Estimates only: a machine-learned model predicted what each named method would give, and no value below is a calculation or measurement. Some random noise has been added.

The short answer is that the ML-r2SCAN+rVV10 impurity-modified work of separation for In(101) on LiNbO3(11-20) with 0.22 ML of fluorine where the two meet (remark: this method failed a lab check: a work of adhesion's change between two substrates) is 1.03 J m⁻².
ML-HSE06 | the In-Ru pair (InGe–RuGe) in zinc-blende Si0.5Ge0.5 (ordered alloy phase) | binding energy (positive if they attract) (between neutral defects) | 0.6 eV
If ML-HSE06 is used for Si on Ge's site next to interstitial Mn in rutile GeO2 (P42/mnm), the resulting binding energy (positive if they attract) (between neutral defects) is 0.46 eV.
The value we adopt for the ML-r²SCAN energy of segregation (dopant at the optimal interface site minus dopant in the semiconductor) of an interface between Sn and Si(111) containing magnesium occupying one Si site (remark: an idealized interface) is -1.6 eV.
System: a defect pair of Ru at a substitutional site and the W interstitial in diamond cubic silicon; functional: ML-HSE06; pairing energy (positive = bound) for neutral pair from neutral constituents: 1.99 eV.
Estimated association energy for neutral pair from neutral constituents (isolated defects minus complex) for a complex of a Sb substitutional on Si and a Te substitutional on O in sinoite (disilicon dinitride oxide) (ML-HSE06): 0.95 eV.
What does ML-HSE06 give for the binding energy of the complex (neutral defects, positive if bound) of a S–Sn defect pair (SN–SnSi) in β-Si3N4? 0.96 eV.
With the ML-r²SCAN functional, the best-site segregation energy (interface minus semiconductor interior) for an interface between BaSi and Si(100) containing the Cl_i defect (remark: an idealized interface) works out to about -4.2 eV.
At the ML-r2SCAN+rVV10 level, the impurity-modified work of separation for the Al(001)/polar orthorhombic hafnia-type ZrO2(100) stack with 12.6 atoms of chlorine per square nanometre between the layers (remark: this method failed a lab check: a work of adhesion's change between two substrates) is about 0.9 J m⁻².
Using ML-r²SCAN, we find that the best-site segregation energy for the C_Si substitutional defect at the buried interface of Er5Si3-covered Si(111) (remark: an idealized interface) is -0.8 eV.
The ML-r²SCAN data give the relaxed interfacial work of separation for the Rh(111)-on-LaPO4(010) interface carrying chlorine at 1/3 monolayer coverage (remark: not checked against measurements) as 0.13 J m⁻².
Modelling an overlayer of Ag(001) on polar orthorhombic hafnia-type ZrO2(100) with a sheet density of 9.7e14 chlorine atoms per cm² at the buried interface (remark: not checked against measurements) with ML-r²SCAN, one finds that the relaxed adhesion energy (work per area to split the interface, minimized over which surface keeps the impurity) is about 0.4 J m⁻².
Estimated pair binding energy (neutral pair from neutral constituents, energy released on pairing) for a P–As defect pair (P_O–As_O) in anatase (titanium dioxide) (ML-HSE06): 1.2 eV.
The predicted segregation energy (energy change on moving the dopant from inside the semiconductor to its most stable interface site) for an interstitial niobium atom at the interface that Si(111) forms with YGa2 (relaxed from COD 1523117) (remark: an idealized interface), using ML-r²SCAN, is about -0.9 eV.
